Surrogate-model predictions

[ML-r²SCAN+rVV10] P4/mmm Sr2Nb5O9 (001) on a Fm-3m ZrC (100) substrate: interfacial work of separation = 1.28 J m-2
[ML-r²SCAN+rVV10] Pt3Sn (111) bonded to MgO (001) (rock salt type) (remark: this method failed a lab check: a work of adhesion's change between two substrates): interfacial work of separation = 0.83 J m-2
[ML-r²SCAN+rVV10] P63/mmc CrSb(10-10) on Fd-3m HfW2(100): interfacial work of separation = 3.68 J m-2
[ML-r²SCAN+rVV10] Cd (0001) bonded to TiB (101) (FeB type) (remark: this method has passed no lab check, and failed one on pairs that react): interfacial work of separation = 2.14 J m-2
[ML-r²SCAN+rVV10] R-3m RbDyO2 (0001) on a F-43m BeS (111)B substrate: interfacial work of separation = 0.46 J m-2
[ML-r²SCAN+rVV10] P63mc CdSe (11-20) on a Fm-3m KI (110) substrate: interfacial work of separation = 0.25 J m-2
[ML-r²SCAN+rVV10] TiN (001) bonded to Si-terminated La2SiO5 (010) (X1 oxyorthosilicate type) (remark: this method failed a lab check: a work of adhesion's change between two substrates): interfacial work of separation = 1.09 J m-2
[ML-r²SCAN+rVV10] Pnma PdGe (011) on a P-62m Pd2Si (11-21) substrate: interfacial work of separation = 2.26 J m-2
[ML-r²SCAN+rVV10] I41/amd Sn (110) on a P4/nmm BaHfN2 (001) substrate (remark: this method failed a lab check: work of separation): interfacial work of separation = 0.97 J m-2
[ML-r²SCAN+rVV10] Fm-3m TaN (100) on a P6/mmm TiB2 (0001) substrate: interfacial work of separation = 4.47 J m-2
[ML-r²SCAN+rVV10] Cmcm Pd3Te2 (021) on a P-3m1 CaI2 (0001) substrate (remark: this method failed a lab check: work of separation): interfacial work of separation = 0.33 J m-2
[ML-r²SCAN+rVV10] Pm-3m Ni3Si (100) on a Pn-3m Ag2O (110) substrate (remark: this method failed a lab check: work of separation): interfacial work of separation = 2.97 J m-2